Estimates for ideal, clean interfaces

We ran estimated r2SCAN+rVV10 on TaTe2(20-1) on top of Cu2GeTe3(101) and found that its work of separation W_sep is 0.48 J m-2. We ran estimated r2SCAN+rVV10 on Ce(001) on a TaN-terminated Ta2N(10−11) substrate (remark: this method has passed no lab check, and failed one on pairs that react) and found that its work of separation W_sep is 3.08 J m-2. We ran estimated r2SCAN+rVV10 on TiTe2(0001) on top of SrSn2As2(0001) and found that its work of separation W_sep is 0.36 J m-2. We ran estimated r2SCAN+rVV10 on Ca2SnO4(010) on top of GdGaO3(001) and found that its work of separation W_sep is 2.5 J m-2.